Task: estimate the ML-DFT (r2SCAN) result for a film of NbCrN on AlN(10-10).
Answer: interface energy E_int 1.24 J/m^2

Task: estimate the ML-r2SCAN+rVV10 result for melt-quenched amorphous Sb₀.₄₄Te₀.₂₇Ga₀.₂₂Se₀.₀₇ (remark: a learned potential made the glass).
Answer: gravimetric density 5.73 g/cc

Task: estimate the ML-DFT (r2SCAN) result for the (11-21) surface of Al2 Fe1 Zr6 (P-62m).
Answer: γ_surf 1.77 J/m^2

Q: What does ML-DFT (r2SCAN) give for the (105) surface of Ga5 In1 Ir4 (P4/mmm)?
A: The work function φ is 4.70 eV.

Q: What does ML-r2SCAN+rVV10 give for ML MoS₂ contacted by Ti(10-11)?
A: The unrelaxed work of separation W_sep is 3.86 J/m^2.

Q: What does ML-DFT (r2SCAN) give for a film of Sc₃CoC₄ on InGaP₂(001)?
A: The interface energy E_int is -0.47 J/m^2.

Q: What does ML-r2SCAN with HSE06's shift give for melt-quenched amorphous W₀.₆₉Si₀.₂₆La₀.₀₅O₂.₆₇ (remark: a learned potential made the glass; this method failed a lab check)?
A: The predicted E_g (Tauc) is 4.18 eV.

Q: What does ML-r2SCAN with HSE06 band edges give for Ta on 3C-SiC(110) (remark: this method failed a lab check)?
A: The Schottky barrier to the conduction band is 0.33 eV.

Task: estimate the ML-DFT (r2SCAN) result for largely disordered Al₃Ir on a-Al₂O₃ (remark: a learned potential made the glass).
Answer: unrelaxed work of separation 2.31 J/m^2

Q: What does ML-r2SCAN with HSE06 band edges give for the point defect F(O) in O4 Sn1 Ti1 (Cm) (at the chemical potential limit most favorable to the defect) (remark: further charges may be stable)?
A: The formation energy (E_F = E_g/2) is -1.00 eV.

Task: estimate the ML-DFT (r2SCAN) result for La2Y3Sc3Sb8 (P-6m2).
Answer: bare plasma frequency ω_pl 1.69 eV

Q: What does ML-r2SCAN+rVV10 give for the (010) surface of NaAsS2 (P21/c)?
A: The ionization potential is 5.36 eV.

Task: estimate the ML-DFT (r2SCAN) result for the (110) surface of Sn3BiPbW8 (P-43m).
Answer: work function φ 4.34 eV

Task: estimate the ML-DFT (r2SCAN) result for the (001) surface of N3 W1 Y1 (C2/c) (from the bulk band edges).
Answer: ionization potential 6.28 eV

Q: What does ML-r2SCAN+rVV10 give for Mg1 Sb2 Te4 (C2/m)?
A: The shear modulus μ is 14.3 GPa.

Q: What does ML-r2SCAN with HSE06 band edges give for a film of ZrVSi on Si(111) (remark: this method failed a lab check)?
A: The Schottky barrier to the conduction band is 0.35 eV.

Q: What does ML-DFT (r2SCAN) give for C-doped hcp-Co at 650 K?
A: The grain boundary segregation free energy is -0.55 eV.

Q: What does ML-hybrid DFT (HSE06) give for Cu1 S7 Si1 Tb3 (P6₃) (remark: 4f levels left out)?
A: The predicted energy band gap is 2.76 eV.

Q: What does ML-r2SCAN+rVV10 with HSE06 band edges give for the point defect V(F) in F4 Sb1 (P2₁/c) (remark: further charges may be stable)?
A: The charge-state transition level (+1/0) referenced to the VBM is 2.85 eV.

Q: What does ML-r2SCAN, quasi-harmonic to first order give for As1 Bi1 S3 (Pna2₁)?
A: The direction-averaged linear expansion coefficient α_L(300 K) computed with the r2SCAN functional is 17.7 10⁻⁶/K.

Q: What does ML-DFT (r2SCAN) give for the (10-11) surface of Hf2 Hg1 (P6₃/mmc)?
A: The work function φ is 3.99 eV.

Task: estimate the ML-r2SCAN, from the Fermi surface result for Zr2Ge3 (Fdd2).
Answer: average plasma frequency 2.61 eV

Q: What does ML-r2SCAN+rVV10 give for amorphous C47B43N10 at 2.857 g/cm³ (remark: a learned potential made the glass)?
A: The formation energy E_f is 0.22 eV atom⁻¹.

Task: estimate the ML-DFT (r2SCAN) result for a neutral Ca vacancy in CaRh2Ga2 (Cmc21) (Ca-rich).
Answer: formation energy 3.45 eV